A fitted model's guesses for materials that may not exist (not simulated directly):

| compound | space group | case | functional | E_surf [J m-2] |
|---|---|---|---|---|
| AcAs12Sr3(411) slab | Im-3m | - | ML-r²SCAN | 0.39 |
| CdS2Sb(102) slab | Pnma | - | ML-r²SCAN | 0.29 |
| Gd2Ni2O5(101) slab | P4/mmm | - | ML-r²SCAN | 0.91 |
| PoO2 | P-1 | (-111) surface | ML-r2SCAN+rVV10 | 0.61 |
| B4Te2W3 | P6/mmm | (10-11) surface | ML-r²SCAN | 0.86 |
| BaCdSi(001) slab | P4/nmm | - | ML-r²SCAN | 0.33 |
| Y4BiTa2 | Cmcm | (023) surface | ML-r²SCAN | 1.10 |
| AuMn2NRh(001) slab | P4/mmm | - | ML-r²SCAN | 1.49 |
| B4Fe4Ti(101) slab | P42/n | - | ML-r²SCAN | 2.59 |
| BrF4Tl5(30-1) slab | C2/m | - | ML-r2SCAN+rVV10 | 0.24 |
| Al7Re8Si9(110) slab | P4mm | - | ML-r²SCAN | 2.30 |
| CaIrSiN | P4/nmm | (110) surface | ML-r²SCAN | 1.33 |